A fitted model's guesses for possibly hypothetical materials (not first-principles results):

Q: What does ML-DFT (PBEsol) give for CaMnIn4S8 (space group R3m)?
A: The predicted Eg is 0.00 eV.

Task: estimate the ML-DFT (r2SCAN) result for CsY3Co14Ni2As11 (space group P-4m2).
Answer: E_form -0.46 eV atom⁻¹

Q: What does ML-DFT (r2SCAN) give for Ni and Sb on each other's sites in LaNi2Sb2 (space group P4/nmm) (charge: 0)?
A: The ΔE for site exchange of a nearby atom pair is 2.73 eV.

Task: estimate the ML-r2SCAN, quasi-harmonic to first order result for Nd4Ir7Ge6 (space group Im-3m).
Answer: r²SCAN orientation-averaged coefficient of linear thermal expansion at 300 K 9.6 ×10⁻⁶ K⁻¹

Q: What does ML-DFT (r2SCAN) give for Sn-Ca-In-O glass (cation ratio Sn:Ca:In = 50:31:19) (remark: a learned potential made the glass)?
A: The static k value is 14.3.

Task: estimate the ML-RPBE result for the (20-21) surface of Y3FeSnB2 (space group P-3m1).
Answer: RPBE adsorption energy of O -2.63 eV

Q: What does ML-hybrid DFT (HSE06) give for PbCoSiO4 (space group P63)?
A: The clamped-ion dielectric permittivity ε(∞) is 3.57.

Task: estimate the ML-r2SCAN+rVV10 result for RbPSeS2 (space group Immm).
Answer: B0 15.3 GPa

Q: What does ML-DFT (r2SCAN) give for Ba3ScAl2O8 (space group C2221) (remark: without LO-TO splitting)?
A: The ω_max(Γ) is 809 cm⁻¹.

Q: What does ML-r2SCAN+rVV10 with HSE06 band edges give for Fm-3m LiH(100) on Fm-3m Mg2Si(111)?
A: The valence-band offset (LiH minus Mg2Si) is -2.38 eV.

Task: estimate the ML-hybrid DFT (HSE06) result for vanadium incorporated on the Hf sublattice in HfO2 (space group Pnma) (remark: further charges may be stable).
Answer: trap level Et − Ev (+/0) 1.08 eV

Q: What does ML-DFT (r2SCAN) give for Ba4Cu2O7 (space group P21/c)?
A: The B0 is 88 GPa.